Approximate values from a learned model for possibly hypothetical materials

With ML-DFT (r2SCAN), we obtain for Ti<sub>5</sub>Ge<sub>4</sub> (P4<sub>1</sub>2<sub>1</sub>2) a C<sub>11</sub> of 260 GPa. With ML-DFT (r2SCAN), we obtain for Ca<sub>2</sub>AgIn<sub>3</sub> (Cm) a C<sub>11</sub> of 78 GPa. With ML-DFT (r2SCAN), we obtain for Ti<sub>2</sub>Zr<sub>3</sub>Si<sub>6</sub> (C2/m) a C<sub>11</sub> of 267 GPa. With ML-DFT (r2SCAN), we obtain for Y<sub>7</sub>Ni<sub>4</sub>Ge<sub>12</sub>Sb (P6/mmm) a C<sub>11</sub> of 178 GPa. With ML-DFT (r2SCAN), we obtain for Ca3Ru2Ge3 (Cmcm) a C<sub>11</sub> of 120 GPa. With ML-DFT (r2SCAN), we obtain for BiCuPtSe<sub>3</sub> (P2<sub>1</sub>2<sub>1</sub>2<sub>1</sub>) a C<sub>11</sub> of 89 GPa. Calculations on Rh4Sn3Ge (Pm) with ML-DFT (r2SCAN) yield a C<sub>11</sub> of 190 GPa. Calculations on CaMgAu<sub>4</sub> (F-43m) with ML-DFT (r2SCAN) yield a C<sub>11</sub> of 112 GPa. With ML-DFT (r2SCAN), we obtain for NiCu2Zn6 (P-3m1) a C<sub>11</sub> of 214 GPa. Calculations on ScCoB<sub>4</sub> (Pbam) with ML-DFT (r2SCAN) yield a C<sub>11</sub> of 560 GPa. With ML-r2SCAN+U, we obtain for Cd2CoF6 (Cmce) a C<sub>11</sub> of 150 GPa. Calculations on Hf<sub>3</sub>Ti<sub>2</sub>Ni<sub>2</sub> (C2/m) with ML-DFT (r2SCAN) yield a C<sub>11</sub> of 188 GPa. Calculations on BSiH<sub>6</sub> (R-3) with ML-r2SCAN+U yield a C<sub>11</sub> of 35 GPa. Calculations on Sc<sub>4</sub>AlSi<sub>2</sub>Sb (P-6m2) with ML-DFT (r2SCAN) yield a C<sub>11</sub> of 153 GPa. With ML-DFT (r2SCAN), we obtain for Y<sub>2</sub>In<sub>11</sub>GaCo (P2<sub>1</sub>/c) a C<sub>11</sub> of 89 GPa. With ML-DFT (r2SCAN), we obtain for Sr<sub>4</sub>Mg<sub>15</sub>InSi<sub>35</sub>Sb<sub>14</sub> (P4/mmm) a C<sub>11</sub> of 107 GPa. Calculations on SrAl<sub>4</sub>O<sub>7</sub> (C2/c) with ML-DFT (r2SCAN) yield a C<sub>11</sub> of 180 GPa. Calculations on LaAlRuSi2 (I-4m2) with ML-DFT (r2SCAN) yield a C<sub>11</sub> of 205 GPa. Calculations on CoFe<sub>2</sub>Zn<sub>2</sub> (I4/mmm) with ML-DFT (r2SCAN) yield a C<sub>11</sub> of 209 GPa. Calculations on GaFe<sub>9</sub>CoPd (R-3m) with ML-DFT (r2SCAN) yield a C<sub>11</sub> of 288 GPa. Calculations on Ba2SrS3 (P-3m1) with ML-r2SCAN+rVV10 yield a C<sub>11</sub> of 83 GPa. Calculations on melilite-type Sr<sub>2</sub>ZnGe<sub>2</sub>O<sub>7</sub> with ML-DFT (r2SCAN) yield a C<sub>11</sub> of 141 GPa. Calculations on YBiSe<sub>2</sub>I<sub>2</sub> (P2) with ML-r2SCAN+rVV10 yield a C<sub>11</sub> of 47 GPa. Calculations on Pb<sub>2</sub>Ca<sub>3</sub>O<sub>9</sub> (P1) with ML-r2SCAN+U yield a C<sub>11</sub> of 149 GPa.